Estimated by a model fitted to DFT

crystal; functional; remark; ideal work of separation [J/m^2]
film of orthorhombic TiSi(210) on cubic Rh(111); surrogate r2SCAN+rVV10; -; 4.64
film of tetragonal BaNb7O9(001) on cubic TbHg(100); surrogate r2SCAN+rVV10; -; 2.2
film of cubic InTe(100) on cubic Ti3InN(100); surrogate r2SCAN+rVV10; -; 2.17
film of tetragonal YSi2(103) on tetragonal K2HgO2(001); surrogate r2SCAN+rVV10; this method failed a lab check: work of separation; 0.33
film of tetragonal FePt(100) on orthorhombic Zn2PN3(100); surrogate r2SCAN+rVV10; this method failed a lab check: work of separation; 1.56
film of cubic TmTl(100) on orthorhombic PtGe2(010); surrogate r2SCAN+rVV10; -; 3.04
film of cubic CuS2(100) on hexagonal CuAlO2(10-10); surrogate r2SCAN+rVV10; this method failed a lab check: work of separation; 0.39
film of cubic Cu2O(110) on monoclinic ZrS3(001); surrogate r2SCAN+rVV10; -; 0.87
film of cubic KI(100) on cubic PbTe(110); surrogate r2SCAN+rVV10; -; 0.27
Fm-3m VH2(110) on Pm-3m NbRh3(100); surrogate r2SCAN+rVV10; -; 3.64
R-3c LaCuO3(11-20) on R-3m Ba3Nb2O8(0001); surrogate r2SCAN+rVV10; this method failed a lab check: work of separation; 0.72
Fd-3m SrPd2(110) on Fd-3m ZnAl2O4(110); surrogate r2SCAN+rVV10; this method failed a lab check: work of separation; 1.88
Os(0001)/LaOCl(001); surrogate r2SCAN+rVV10; this method failed a lab check: a work of adhesion's change between two substrates; 0.67
film of hexagonal Ru(0001) on rhombohedral RbYS2(0001); surrogate r2SCAN+rVV10; this method failed a lab check: work of separation; 0.36
film of cubic YPd3(100) on tetragonal InGaP2(100) [zincblende (110)]; surrogate r2SCAN+rVV10; this method failed a lab check: work of separation; 2.56
film of cubic TaIr3(100) on cubic Cu(111); surrogate r2SCAN+rVV10; -; 4.32
P4/mmm TiAl(101) on Cmcm ZrSi2(001); surrogate r2SCAN+rVV10; -; 3.11
film of hexagonal Os(0001) on trigonal Zr5Te6(11-20); surrogate r2SCAN+rVV10; -; 3.14
film of orthorhombic Nb2C(100) on cubic LaTe(100); surrogate r2SCAN+rVV10; -; 1.88
I4mm BaSrTi2O6(110) [perovskite (100)] on P4/nmm NdOBr(001); surrogate r2SCAN+rVV10; -; 0.46
film of cubic TaC(100) on tetragonal Ca4As2O(001); surrogate r2SCAN+rVV10; this method failed a lab check: work of separation; 0.85
P42/mnm NiF2(110) on Fd-3m Ag2MoO4(110); surrogate r2SCAN+rVV10; -; 0.71
Fm-3m Rh2P(110) on P63/mmc Co(0001); surrogate r2SCAN+rVV10; -; 3.44
film of tetragonal MoSi2(110) on trigonal La2O2S(0001); surrogate r2SCAN+rVV10; this method failed a lab check: work of separation; 1.18
Pm-3m MgAu(100) on Fm-3m LaTe(100); surrogate r2SCAN+rVV10; -; 1.64
Cu(001)/SnO2(100); surrogate r2SCAN+rVV10; this method failed a lab check: a work of adhesion's change between two substrates; 1.41
I4/mcm V5Si3(101) on I-42d CuInSe2(101); surrogate r2SCAN+rVV10; this method failed a lab check: work of separation; 2.43
Ir(111)/Ti-ended Ti5Si3(0001); surrogate r2SCAN+rVV10; this method has passed no lab check, and failed one on pairs that react; 4.99
film of cubic HfMo2(100) on monoclinic Gd3BiO3(100); surrogate r2SCAN+rVV10; this method failed a lab check: work of separation; 2.92
P6/mmm La10Si8O3(10-10) on Pm-3m SrMnO3(111); surrogate r2SCAN+rVV10; this method failed a lab check: work of separation; 2.78
film of orthorhombic NiB(010) on trigonal Se(10-10); surrogate r2SCAN+rVV10; this method failed a lab check: work of separation; 1.13
Cmcm ZrTe5(010) on Im-3m Fe(111); surrogate r2SCAN+rVV10; -; 1.47